Surrogate-model predictions for real and hypothetical materials (not calculations).

Mg3Sn3P4 in Cm | ML-r2SCAN+rVV10 | predicted band gap: 0.21 eV
a-Ta2O5–SiO2–Nb2O5 (32.8 mol% Ta2O5, 50.7 mol% SiO2, 16.4 mol% Nb2O5) | ML-r2SCAN (remark: a learned potential made the glass) | static dielectric constant: 12.0
Ni3MnSe6 in R3, (10-17) surface plane | ML-r2SCAN | surface energy: 0.50 J/m²
silicon(110)–chromium monosilicide interface | ML-r2SCAN | interface energy: 1.58 J/m²
barium azide in P2_1/m, substitutional sulfur impurity at the nitrogen site | ML-DD-RSH-CAM (remark: further charges may be stable) | transition level above valence band (+1/0): 3.19 eV
Y3Ni3Bi4 in I-43d | ML-HSE06 | predicted band gap: 0.00 eV
a-BaO–ZnO–SiO2 (59 mol% BaO, 32 mol% ZnO, 9 mol% SiO2) | ML-r2SCAN (remark: a learned potential made the glass) | static dielectric constant: 15.3
Re3Au on amorphous HfO2 | ML-r2SCAN (remark: a learned potential made the glass) | unrelaxed work of separation: 1.20 J/m²
Ba2LaZnSe5 in P1, (101) surface | ML-r2SCAN+rVV10 | surface energy: 0.55 J/m²
Ba7CuAu4 in Cm, (001) surface plane | ML-r2SCAN | work function: 2.37 eV
monolayer PdS2 on VN(100) | ML-r2SCAN+rVV10 | unrelaxed work of separation: 0.81 J/m²
BaSr2SnSe4 in Imma | ML-r2SCAN+rVV10 | electron effective mass: 0.39 electron masses
InGaSeS2 in Cmc2_1 | ML-r2SCAN and PBEsol+U | static dielectric constant: 11.8
Hf2Mn3FeSi2C2 in Cmcm, (023) surface plane | ML-r2SCAN | work function: 4.14 eV
a-Ge21Sb20Se59 (at.%) | ML-r2SCAN+D3 (remark: a learned potential made the glass) | predicted gap without tail states: 1.58 eV
ScSbO in Pm, (10-1) surface plane | ML-r2SCAN | work function: 4.14 eV